Neural-network predictions for possibly hypothetical materials (not simulated directly).

Formula, Space group, System, Functional, Remark, Result
Y6Mg3ZnAg2C3, "R3m, #160", -, ML-r²SCAN, -, bulk modulus 67 GPa
NbS4Cl homobilayer, -, -, ML-r²SCAN+rVV10, this method failed a lab check, work of separation 0.254 J/m²
orthorhombic PdS2(001) covered by hexagonal InN(0001)A, -, -, ML-r²SCAN+rVV10 with HSE06 band edges, -, valence offset (film less substrate) -1.05 eV
Zr2Rh/c-BN(110) contact, -, -, ML-r²SCAN, -, interface energy 2.42 J/m²
Zr2Rh5In, "Pbam, #55", -, ML-r²SCAN, -, predicted band gap 0.00 eV
amorphous Sr0.57B0.43O0.463N0.501, -, -, ML-r²SCAN+rVV10, a learned potential made the glass, density 3.87 g/cm³
Ca9Mn2FeN9, "Cmcm, #63", -, ML-r²SCAN, without LO-TO splitting, highest zone-center phonon frequency 787 cm⁻¹
Zr4AlC3, P63/mmc, -, ML-GGA-PBEsol, -, shear modulus 124 GPa
BaB2Se6, "C2/m, #12", -, ML-r²SCAN, -, electronic permittivity 5.83
LaMgSi, "P213, #198", (201)-oriented surface, ML-r²SCAN, -, work function 3.23 eV
Cs2Ba2(CO3)3, "I213, #199", -, ML-r²SCAN, -, hole mass 11.6 m_e
Na2MgB4, "R-3m, #166", -, ML-r²SCAN, -, shear modulus 32.1 GPa
Ta4NiNb, "I422, #97", -, ML-r²SCAN, -, formation energy -0.10 eV per atom
Fm-3m YN(100) on Pnma Cd2GeAs4(001), -, -, ML-r²SCAN+rVV10 with HSE06 band edges, -, valence offset (film less substrate) -0.39 eV
CaSe, "Fm-3m, #225", gadolinium dopant on a calcium site (GdCa), ML-r²SCAN+rVV10 with HSE06 band edges, further charges may be stable; 4f levels left out, transition level above valence band (+1/0) 2.93 eV
BaYCo3AgO8, "Cm, #8", -, ML-r²SCAN+U, -, bulk modulus 143 GPa
Sr13Ga14CuAu7, I4/m, -, ML-r²SCAN, -, shear modulus 23.2 GPa
NaYMgAl3WN7, Pca21, -, ML-r²SCAN, without LO-TO splitting, highest zone-center phonon frequency 914 cm⁻¹
Zn2Be3Te5, "P21, #4", interstitial hydrogen atom (H_i), "an ML model of the study of a defect (r²SCAN, against HSE06's band edges)", further charges may be stable, "defect's formation energy in mid-gap, under the growth that favours it 1.43 eV"
Al(111)/NaF(001) stack, -, -, ML-r²SCAN+rVV10 with HSE06 band edges, -, electron barrier 2.57 eV
Sr2MgGaRu2, "P4mm, #99", -, ML-r²SCAN, -, formation energy -0.14 eV per atom
WRh6Sn, "P4/mmm, #123", -, ML-r²SCAN+rVV10, without LO-TO splitting, highest zone-center phonon frequency 243 cm⁻¹
pyrochlore La2Zr2O7(110) covered by zinc-blende AlSb(110), -, -, ML-r²SCAN+rVV10 with HSE06 band edges, -, valence offset (film less substrate) 3.31 eV
amorphous Al0.48Si0.45Y0.07O0.936N0.526, -, -, an ML model of a learned potential, -, density 3.04 g/cm³